Estimates, from a fitted model

For each compound: ML-estimated bandgap [electron-volts]; ML-estimated bulk modulus K [GPa]; ML-estimated dielectric constant; ML-estimated Debye temperature [kelvin]
Y0.6Ho0.4H0.2O1.4 | 4.84 140 18 430
Na2Cd(SnO3)2 | 3.36 110 12 400
Sr2PBr | 2.27 34 11 250
Ca0.8Cu0.2O | 2.22 120 12 540
O3H0.65Ag0.35Ru0.91 | 0.48 120 19 350
SrLaAlS4 | 3.51 52 14 290
K2.5Cs0.5Al3Sn7S20 | 2.62 24 11 220
RbLaVPSe3 | 1.17 28 13 190
AlSBr7 (space group Pc) | 2.63 8 5.2 120
K2DyTe4Cu3 | 1.18 31 13 180
CsGdHgTe3 | 1.83 21 14 130
Al0.15Ga2.85CuTe5 | 1.18 42 12 220
Sr2Br2O | 4.96 37 9 200
BaAl0.85Cr0.15BO3F2 | 4.06 75 8.0 420
KW4Na11O16 | 4.24 43 7.6 320
Ce8As2S15 | 2.11 63 17 280